Surrogate-model predictions

crystal	symmetry	system	functional	remark	result
4H-SiC	-	V_Si vacancy beside a Si_C substitution	ML-estimated HSE06	-	binding energy (attraction positive) for Si_C(0) + v_Si(0) → Si_C–v_Si(0) 2.62 eV
rock-salt MgO	-	first-neighbour pair formed by S on the O sublattice and the Se_O substitutional defect	ML-predicted HSE06	-	pair binding energy (S_O(+2) + Se_O(+2) → S_O–Se_O(+4)) 0.42 eV
bcc Mo	-	Mo-site S with an adjacent Mo vacancy	estimated r2SCAN	-	kinetic barrier to long-range diffusion 1.41 eV
β-Si3N4	P63/m	substitutional Al on the Si sublattice paired with substitutional Sn on the Si sublattice	ML-HSE06	-	association energy for Al_Si(-1) + Sn_Si(-2) → Al_Si–Sn_Si(-3) -0.82 eV
ZB GaAs	-	nearest-neighbour pair of Mn on the Ga sublattice and the Fe_i defect	surrogate HSE06	-	E_B (neutral) 1.22 eV
C	Fd-3m	sulfur replacing a carbon atom paired with a cobalt atom at an interstitial site	ML-predicted HSE06	-	neutral complex dissociation energy 2.08 eV
Hf0.5Zr0.5O2 in hafnia's polar orthorhombic form, with Hf and Zr in alternate (001) planes	-	Lu(i) carrying total charge +3	estimated r2SCAN	-	migration barrier 2.31 eV
cassiterite (SnO2)	-	first-neighbour pair formed by the Be_i defect and the Mg_Sn substitutional defect	ML-predicted HSE06	shallow levels aren't counted	thermodynamic +1/0 level above the valence band 0.35 eV
AlN	P63mc	Hf_Al–V_Al pair with charge -2, wurtzite	ML-r2SCAN	-	migration barrier 2.81 eV
hexagonal La2O3	-	Mo on La's site next to Si on La's site	estimated HSE06	shallow levels aren't counted	energy of the +3/+2 transition above the valence band top 2.47 eV
bixbyite Sc2O3	-	+3 state of interstitial Ta	estimated r2SCAN	-	migration enthalpy 2.32 eV
YF3	Pnma	Ge_int(+2), orthorhombic	surrogate HSE06	-	rate-limiting migration barrier 1.45 eV